Surrogate-model predictions

Crystal & Method & Remark & Result \\
\hline
hexagonal LaZn$_{5}$(0001)/hexagonal Pd$_{2}$Si(11$\bar{2}$1) interface & ML-estimated r²SCAN+rVV10 & - & work per unit area to separate the interface into two free surfaces 2.8 J/m2 \\
γ′-Cu$_{3}$Al(100)/tetragonal BaS$_{3}$(100) interface & ML-estimated r²SCAN+rVV10 & this method failed a lab check: work of separation & work per unit area to separate the interface into two free surfaces 1.5 J/m2 \\
cubic Li$_{2}$S(111)/orthorhombic Ba$_{2}$ZnBi$_{2}$(110) interface & ML-estimated r²SCAN+rVV10 & - & work per unit area to separate the interface into two free surfaces 0.5 J/m2 \\
P21/m HfTe3(001) on P-62m Pd2Ge(10-10) & ML-estimated r²SCAN+rVV10 & - & work per unit area to separate the interface into two free surfaces 1.1 J/m2 \\
W(110)/YOF(0001) & ML-estimated r²SCAN+rVV10 & this method failed a lab check: a work of adhesion's change between two substrates & reversible work per unit area to separate the interface into two free surfaces 0.6 J/m2 \\
tetragonal AlGaAs$_{2}$(100) [zincblende (110)]/tetragonal Bi$_{2}$O$_{2}$Se(112) interface & ML-estimated r²SCAN+rVV10 & - & work per unit area to separate the interface into two free surfaces 1 J/m2 \\
α-Ti$_{3}$SiC$_{2}$(0001)/MAX-phase Ti$_{2}$AlN(0001) interface & ML-estimated r²SCAN+rVV10 & - & work per unit area to separate the interface into two free surfaces 6 J/m2 \\
Pm-3m Ni3Si(100) on I-4 ZnGa2Se4(100) & ML-estimated r²SCAN+rVV10 & this method failed a lab check: work of separation & work per unit area to separate the interface into two free surfaces 2 J/m2 \\